Machine-learning estimates, not calculations

According to ML-HSE06, Hᵢ-Cᵢ in zinc-blende Si₀.₅Ge₀.₅ (chemically ordered alloy) has an E_bind (positive if bound) for Cᵢ⁰ + Hᵢ¹⁻ → (Cᵢ–Hᵢ)¹⁻ of 1.63 eV.
At the estimated HSE06 level, La_Hf-Ga_Hf in zircon-type HfO₄Si shows an E_bind (positive if bound) for EF = Ev + Eg/2 of -0.07 eV.
According to ML-predicted HSE06, Liᵢ-C_Al in corundum (Al₂O₃) has an E_bind (positive if bound) for C_Al³⁻ + Liᵢ¹⁺ → (C_Al–Liᵢ)²⁻ of 2.75 eV.
According to surrogate HSE06, interstitial Cl next to interstitial O in diamond cubic Si in Fd-3m has an E_bind (positive if bound) for Clᵢ¹⁺ + Oᵢ⁰ → (Clᵢ–Oᵢ)¹⁺ of 0.72 eV.
According to ML-estimated HSE06, La_Hf-Ag_Hf in baddeleyite-type HfO₂ has an E_bind (positive if bound) for neutral pair from neutral constituents of 1.08 eV.
At the surrogate HSE06 level, P on Si's site next to interstitial Na in β-Si3N4 in P63/m shows an E_bind (positive if bound) for P_Si³⁻ + Naᵢ¹⁻ → (P_Si–Naᵢ)⁴⁻ of 1.11 eV.
At the ML-predicted HSE06 level, S_N-Lu_B in hexagonal BN shows an E_bind (positive if bound) for Lu_B¹⁺ + S_N¹⁺ → (Lu_B–S_N)²⁺ of -0.02 eV.
According to surrogate HSE06, Hf_Ga-Al_Ga in GaSb-I has an E_bind (positive if bound) for n-type limit, EF = Ec of 0.01 eV.
According to ML-predicted HSE06, Va_Si-Mg_Si in α-quartz O₂Si in P3₂21, trigonal has an E_bind (positive if bound) for Mg_Si²⁻ + Va_Si²⁻ → (Mg_Si–Va_Si)⁴⁻ of -1.12 eV.
At the ML-estimated HSE06 level, Niᵢ-Va_Al in wurtzite AlN in P6₃mc, hexagonal shows an E_bind (positive if bound) for Va_Al¹⁻ + Niᵢ¹⁺ → (Va_Al–Niᵢ)⁰ of 3.7 eV.
At the ML-predicted HSE06 level, Naᵢ-P_N in sinoite (N₂OSi₂) shows an E_bind (positive if bound) for P_N¹⁺ + Naᵢ¹⁺ → (P_N–Naᵢ)²⁺ of -0.53 eV.
According to estimated HSE06, the complex formed by silicon-site vanadium and silicon-site cobalt in 4H-CSi has an E_bind (positive if bound) for Co_Si²⁻ + vanadium_Si⁰ → (Co_Si–vanadium_Si)²⁻ of 0.43 eV.